# Predictions of a model fitted to DFT for real and hypothetical materials (not simulated directly)

CaNiH8IrO8 (space group Cc)
functional: ML-r2SCAN
hole density-of-states effective mass: 8 m0

KGd2ONI2 (space group Cmme)
functional: ML-r²SCAN+rVV10
mass per unit volume: 5.8 g/cm^3

sodium strontium aluminum phosphide (Na3Sr3AlP4) (space group P6_3mc)
functional: ML-r²SCAN+rVV10
vibrational zero-point energy: 33 meV per atom

palladium indium titanium telluride (PdInTiTe3) (space group P2_1/m)
functional: ML-r²SCAN+rVV10
maximum plasma energy ħω_p: 2.8 eV

cadmium(0001) on yttrium tantalate (010)
functional: ML-r²SCAN+rVV10
remark: this method failed a lab check
work of adhesion (capped at twice the metal surface energy): 0.40 J m-2

Y3In2GeTeI9 (space group P-3m1), T/K = 300
functional: ML-r²SCAN+rVV10
lattice thermal diffusivity αL: 0.5 mm²/s

Mg8CuAg2 intermetallic (space group C2/m)
functional: ML-r2SCAN
L*: 93

HfNi4Co intermetallic (space group F-43m)
functional: ML-r2SCAN
average interband contribution to Im(ε) in the 800–2500 nm range: 64